Estimates from a network trained on simulations (not calculations):

With ML-r²SCAN shifted to the HSE06 gap, we obtain for triclinic ReAlSi (P$\bar{1}$) a direct optical absorption coefficient α at λ = 589 nm of 11.3 per μm.
Calculations on monoclinic MgNb$_3$V$_8$O$_{27}$ (P2$_1$) with ML-r²SCAN+U shifted to the HSE06 gap yield a direct optical absorption coefficient α at λ = 589 nm of 1.2 per μm.